A fitted model's guesses for materials that may not exist.

[ML-r²SCAN] Ca2MgFe3 in P21212: plasmonic FOM (−Re ε/Im ε) at 633 nm = 0.24
[ML-r2SCAN+U+rVV10] triclinic vanadium tribromide in P1: specific isochoric heat capacity c_v at T = 298 K = 0.327 kJ/(kg K)
[ML-r2SCAN with HSE06's shift] a-Sr-Zr (28 at.% Zr, balance Sr, ρ = 2.402 g/cm³) (remark: a learned potential made the glass; this method failed a lab check): index of refraction (n) for 633 nm light = 2.255
[ML-r²SCAN] Ba2GaTaO6 in P-3m1: elastic modulus = 193 GPa
[ML-r²SCAN] tetragonal Cs2BaTa2O7 in I4/mmm: atomisation energy per atom including spin-orbit effects = 6.16 eV per atom
[ML-r2SCAN+rVV10] triclinic C24H24NiN6O8S2 in P-1: linear pressure coefficient of E_g = -64 meV/GPa
[ML-r2SCAN shifted to the HSE06 gap] RbTaMoO6 in Imma: direct-transition absorption coefficient α(589 nm) = 0.0 per μm
[ML-r²SCAN] trigonal CsAgTiF6 in P312: estimated dE_g^dir/d ln V = 0.89 eV
[ML-r2SCAN and HSE06] LaNd6Bi2PdRhO18 in P-1: electronic dipole polarizability = 52.1 Å³ per formula unit
[ML-r2SCAN+U shifted to the HSE06 gap] monoclinic CaInMoF6 in C2/m: Abbe value = 20.7
[ML-r2SCAN+U shifted to the HSE06 gap] rhombohedral Pb5Hf4ZrO15 in R-3: birefringence at 589 nm = 0.025
[ML-r²SCAN] La5FeNi in Cc: magnitude of the spin polarization at the Fermi level = 0.4 %